Compound  Space group  Theory  Formation energy from the elements [eV per atom]
NaLuHgSn  F-43m  ML-r²SCAN+rVV10  -0.4
Sb7AgSe2  I4/mmm  ML-r²SCAN  0.0
Sn5V3O12F  P6_3/m  ML-r²SCAN  -2.1
Y2Nb3Ge4  Cmcm  ML-r²SCAN  -0.8